{"compound": "Ag3Ca5O13Ta3", "space_group": "P-3m1, no. 164", "method": "ML-DFT-r2SCAN", "enthalpy of formation [eV per atom]": -2.7}
{"compound": "GaK2Ni3(02-21)", "space_group": "R-3m, no. 166", "method": "ML-DFT-r2SCAN", "work function φ [eV]": 2.5}
{"compound": "junction between In0.5625Al0.4375As and In0.6875Al0.3125P, strained to GaAs (110)", "method": "ML-HSE06 with spin–orbit coupling", "remark": "this method failed a lab check", "conduction band offset (In0.6875Al0.3125P relative to In0.5625Al0.4375As) [eV]": 0.2}
{"compound": "As4Ca3Si2", "space_group": "C2/c, no. 15", "method": "ML-DFT-r2SCAN", "G [GPa]": 36}